Surrogate-model predictions for materials that may not exist (not simulated directly):

[ML-r²SCAN] Ca17Ga23Ag9Rh7 (P63/mmc): bare plasma frequency ωpl = 2.32 eV
[ML-HSE06 + spin-orbit coupling] InGaAs (56.25% In)/AlAsP (56.25% P) heterojunction, strained to GaAs (001) (remark: this method failed a lab check): conduction band offset of AlAs0.4375P0.5625 with respect to In0.5625Ga0.4375As = 0.27 eV
[ML-r²SCAN+rVV10] a-Zr0.35La0.29Al0.25Hf0.11O1.73 (remark: a learned potential made the glass): density = 5.73 g/cm3
[ML-r²SCAN+rVV10] HoLiRb2Sb2 (Ibam) (remark: 4f levels left out): predicted band-gap energy = 1.40 eV
[ML-r²SCAN+rVV10] Cs2MgGeTe4 (I-42m): ΔEf = -0.88 eV/atom
[ML-r²SCAN] Ti7Si7O2 (Pm): modulus of elasticity in shear = 100 GPa
[ML-r²SCAN+rVV10] amorphous As17Ga48Ti35 alloy (remark: a learned potential made the glass): ΔEf = -0.36 eV/atom
[ML-r²SCAN] lithium aluminate (R-3m): directionally averaged lattice thermal conductivity κl at 300 K for a monoisotopic composition (Peierls–Boltzmann equation, r2SCAN) = 24.9 W/mK
[ML-r²SCAN] calcium titanate (I4/mcm), neutral O monovacancy, O-rich chemical potentials: formation energy = 5.48 eV
[ML-r²SCAN] Al2Ba2B2Te3O13 (P-31c): ε_elec from r2SCAN = 3.69
[ML-HSE06 + spin-orbit coupling] InGaSb (25% In)/Al0.5Ga0.5As0.375Sb0.625 heterojunction, strained to InAs (001) (remark: this method failed a lab check): conduction band offset of Al0.5Ga0.5As0.375Sb0.625 with respect to In0.25Ga0.75Sb = 0.23 eV
[ML-r²SCAN] GaPrGe2 (Imm2), (0 1 1) surface plane: electron work function = 3.82 eV
[ML-HSE06, on the structure from r²SCAN+U] samarium scandate (Pnma): electronic dielectric constant = 4.18
[ML-HSE] a-SiMgSrTiOxNy (Si:Mg:Sr:Ti = 48:26:15:11, O:N = 67:33) (remark: a learned potential made the glass): predicted bandgap with tail states = 3.54 eV
[ML-r²SCAN+rVV10] a-Si0.63W0.37O2.37 (remark: a learned potential made the glass): ΔEf = -2.60 eV/atom
[ML-r²SCAN] Hg in Ag at 700 K: grain-boundary segregation free energy ΔG_seg = -0.13 eV
[ML-r²SCAN] amorphous B63Mg19Ta18 oxide (remark: a learned potential made the glass): εs = 7.20
[ML-r²SCAN with HSE06's shift] amorphous Si83Pt17 oxide (remark: a learned potential made the glass; this method failed a lab check): predicted Tauc-plot optical bandgap = 5.02 eV
[ML-r²SCAN] Sn4Co3Sc9 (Pm-3m), (1 1 1) surface plane: specific surface energy = 1.35 J m-2
[ML-r²SCAN] Pa2Ce2Ca (R-3m): B0 = 44.7 GPa
[ML-r²SCAN] Mn7MgTeSe7 (F-43m): electron effective mass = 1.18 m0
[ML-r²SCAN] NdCd2AgSe4 (I-42m), (1 0 1) surface plane: specific surface energy = 0.40 J m-2
[ML-r²SCAN+U] MnCoNiLi3O6 (C2), neutral O monovacancy, O-rich chemical potentials: formation energy = 3.61 eV
[ML-r²SCAN+U] ZnCrO4 (Cmcm): mean linear CTE at 300 K = 10.9 10⁻⁶/K